Neural-network predictions for real and hypothetical materials:

Compound & Symmetry & Method & Imaginary part of the interband dielectric function at 3 eV \\
\hline
intermetallic La$_{3}$Ir$_{4}$Al$_{8}$ & No. 225 & ML-r2SCAN & 14 \\
Ni$_{3}$Ge$_{2}$Ga & No. 193 & ML-r2SCAN & 11 \\
intermetallic BaAu$_{2}$GaZn & No. 129 & ML-r2SCAN & 5.8 \\
Hf2AgSeS3 & Fmm2 & ML-r2SCAN & 6.7 \\
calcium nickel arsenide (CaNi$_{4}$As$_{3}$) & No. 62 & ML-r2SCAN & 9 \\
intermetallic Ta$_{2}$Zn$_{3}$Co & No. 194 & ML-r2SCAN & 15 \\
Mg$_{3}$AlInFe$_{3}$Cu & No. 189 & ML-r2SCAN & 14 \\
intermetallic ZnNiRh$_{2}$ & No. 123 & ML-r2SCAN & 13 \\
intermetallic SrRhGa$_{2}$ & No. 62 & ML-r2SCAN & 12 \\
intermetallic WTi$_{2}$Zn & No. 225 & ML-r2SCAN & 20 \\
intermetallic SrZrTi$_{2}$Al$_{5}$ & No. 8 & ML-r2SCAN & 14 \\
intermetallic Y$_{3}$NiRh & No. 11 & ML-r2SCAN & 13 \\